Approximate values from a learned model for real and hypothetical materials (not calculations):

When CaAu₃Al₂ intermetallic [Pnma] is calculated with ML-r²SCAN, the R at λ = 633 nm is 63.3 %.

We ran ML-r²SCAN on BaAg₃Zn intermetallic [P6₃/mmc] and found that its R at λ = 633 nm is 64.2 %.

When LaZn₂Ga₂ intermetallic [I4/mmm] is calculated with ML-r²SCAN, the R at λ = 633 nm is 56.6 %.

We ran ML-r²SCAN on Sb₅BSe₄ [I4/m] and found that its R at λ = 633 nm is 55.3 %.

We ran ML-r²SCAN on Sr₂Pd₂Al₃ intermetallic [C2/m] and found that its R at λ = 633 nm is 53.4 %.

We ran ML-r²SCAN on LaSrSi2 [Amm2] and found that its R at λ = 633 nm is 41.2 %.

When VCoIrGa intermetallic [F4̄3m] is calculated with ML-r²SCAN, the R at λ = 633 nm is 55.0 %.

We ran ML-r²SCAN on BaCeSi5Au3 [P-62m] and found that its R at λ = 633 nm is 49.4 %.

When LaAgAl₂ intermetallic [F4̄3m] is calculated with ML-r²SCAN, the R at λ = 633 nm is 62.2 %.

When Ca₄In₈NiAg₆SnPt₄ [P4̄m2] is calculated with ML-r²SCAN, the R at λ = 633 nm is 71.7 %.

We ran ML-r²SCAN on MgTiAu₆ intermetallic [C2/m] and found that its R at λ = 633 nm is 58.8 %.

We ran ML-r2SCAN+rVV10 on HfMnSb (hafnium manganese antimonide) [Pnma] and found that its R at λ = 633 nm is 50.4 %.

We ran ML-r²SCAN on ZnTaNi intermetallic [P4/nmm] and found that its R at λ = 633 nm is 57.3 %.

When YAu₂OsGa₂ intermetallic [P3̄m1] is calculated with ML-r²SCAN, the R at λ = 633 nm is 55.0 %.

When NiTi₂Rh intermetallic [Immm] is calculated with ML-r²SCAN, the R at λ = 633 nm is 51.2 %.

We ran ML-r²SCAN on La₃HfSc₂Fe₆ intermetallic [P4/mmm] and found that its R at λ = 633 nm is 56.2 %.